Machine-learning estimates, not calculations

- tetragonal strontium titanium trioxide (space group I4/mcm), defect pair of tungsten replacing titanium and manganese replacing titanium (WTi–MnTi): surrogate HSE complex binding energy (positive if bound) for (Mn_Ti–W_Ti)^{0} from Mn_Ti^{2-} + W_Ti^{2+} 0.22 eV
- diamond-cubic Ge (space group Fd-3m), Zn on Ge's site next to interstitial Na: surrogate HSE complex binding energy (positive if bound) for Fermi energy at the conduction band edge 0.71 eV
- monoclinic hafnium(IV) oxide (space group P2_1/c), defect pair of tin replacing hafnium and nitrogen replacing oxygen (SnHf–NO): ML-HSE complex binding energy (positive if bound) for Fermi energy at mid-gap 0.3 eV
- ZnTe (space group F-43m), La migration by the vacancy mechanism, zinc-blende, on Zn's site, paired with a vacancy of Zn, charge -1: surrogate r²SCAN migration barrier 1.66 eV
- cubic yttrium sesquioxide, defect pair of tin replacing yttrium and beryllium replacing yttrium (SnY–BeY): ML-estimated HSE complex binding energy (positive if bound) for (Be_Y–Sn_Y)^{2+} from Be_Y^{+} + Sn_Y^{+} 0.49 eV
- elemental silicon-I, defect pair of a silicon vacancy and a substitutional aluminum impurity (VSi–AlSi): estimated HSE complex binding energy (positive if bound) for (Al_Si–v_Si)^{2-} from Al_Si^{-} + v_Si^{-} 0.83 eV
- 3C-carborundum (space group F-43m), defect pair of rhenium replacing carbon and nitrogen replacing carbon (ReC–NC): ML-HSE complex binding energy (positive if bound) for Fermi energy at mid-gap -0.5 eV
- zinc-blende GaSb (space group F-43m), Sn on Ga's site next to interstitial Cl: surrogate HSE complex binding energy (positive if bound) for (Sn_Ga–Cl_i)^{2+} from Sn_Ga^{+} + Cl_i^{+} -0.21 eV